Estimates, from a fitted model

Meanwhile, the ML-estimated C_12 of TiB1.9503O0.0197 is 56 GPa.

Worth remembering: Si7Pd3 has an ML-estimated elastic constant C12 of 166 GPa.

PbMg0.12Nb0.88O3 (space group Pm-3m, no. 221) sample notes — ML-estimated elastic constant C12 should be 90 gigapascals.